All values below are estimates from a machine-learned model of what the named method would give, not calculations or measurements. Some random noise has been added.

Based on ML-predicted hybrid DFT (HSE06), the association energy (neutral defects, energy cost of separating the pair) for the Br_O–H_O center in anatase (titanium dioxide) is estimated at about 1.68 eV.
The ML-predicted hybrid DFT (HSE06) number for the Eb (energy released on pairing) for neutral pair from neutral constituents of Cl on O's site next to interstitial Mo in alpha-quartz GeO2 (P3121) is about -0.9 eV.
If ML-predicted hybrid DFT (HSE06) is used for WS₂ monolayer with an extra O atom on the monolayer sitting right next to Cl occupying one S site (remark: all defects neutral), the resulting pair binding energy is about 1.30 eV.
[ML-predicted hybrid DFT (HSE06)] The binding energy of the complex (isolated defects minus complex) for neutral pair from neutral constituents for the Se_S-Ti_i complex in cubic zinc sulfide is -0.03 eV.
Note that the ML-predicted hybrid DFT (HSE06) association energy (neutral pair from neutral constituents, positive if bound) for Au at the Si position next to S at the C position in 4H-silicon carbide is about 3.75 eV.
For the zinc-cadmium pair (Zn_i–Cd_Si) in 3C-SiC (#216), we find the ML-predicted hybrid DFT (HSE06) binding energy E_b for neutral defects (energy released on pairing) to be about 3.1 eV.
For a V_O-B_Zr pair in baddeleyite (zirconia), the binding energy of the complex (> 0 is attractive) for neutral pair from neutral constituents expected from ML-predicted hybrid DFT (HSE06) is 3.4 eV.
With ML-predicted hybrid DFT (HSE06), the binding energy (neutral pair from neutral constituents, > 0 is attractive) for Hf on C's site next to interstitial Ti in C (Fd-3m) is 3.9 eV.
In this work, the binding energy E_b (energy released on pairing) for neutral pair from neutral constituents for Se on As's site next to Si on As's site in zinc-blende GaAs (F-43m) at the ML-predicted hybrid DFT (HSE06) level is 1.3 eV.
The predicted pairing energy (neutral pair from neutral constituents, > 0 is attractive) for Si on S's site next to interstitial N in 2H-WS2 (P63/mmc), using ML-predicted hybrid DFT (HSE06), is 1.82 eV.
The association energy (neutral defects, isolated defects minus complex) for the Hᵢ–Li_{In} pair in InP, according to ML-predicted hybrid DFT (HSE06), is about 1.9 eV.
